compound & symmetry & system & theory & remark & result \\
\hline
Re$_{3}$Zr/a-Al$_{2}$O$_{3}$ stack & - & - & ML-DFT (r2SCAN) & a learned potential made the glass; this method failed a lab check & eWF 3.85 eV \\
double perovskite lanthanum magnesium titanate & - & - & ML-DFT (r2SCAN) & without LO-TO splitting & top zone-centre optical mode 707 cm^-1 \\
LaAl0.75Sc0.25O3/KTaS3 on KTa0.25Sb0.75O3(001) & - & - & an ML model of a dielectric-dependent hybrid with spin–orbit coupling & this method failed a lab check & conduction band offset of KTaS$_{3}$ with respect to LaAl$_{0.75}$Sc$_{0.25}$O$_{3}$ -2.82 eV \\
Ba5Ge2N6 & C2/m & (001) surface & ML-r2SCAN+rVV10 & - & surface energy σ 0.69 J/m² \\
Ca$_{6}$ZnCuIr$_{3}$O$_{13}$ & P4/mmm & - & ML-r2SCAN+U & - & E$_{form}$ -2.13 eV/atom \\
Ba16Si7Ni24B & P3m1 & - & ML-hybrid DFT (HSE06) & - & estimated bandgap 0.00 eV \\
Mn2GaS4 & P1 & - & ML-DFT (r2SCAN) & - & average lattice thermal conductivity κ$_{L}$ at 300 K without isotope scattering (Boltzmann transport equation, r2SCAN) 4.3 W m-1 K-1 \\
Ibam V6Si5(011) on R3m InSe(0001) & - & - & ML-r2SCAN+rVV10 & this method failed a lab check & interfacial work of separation 1.07 J/m² \\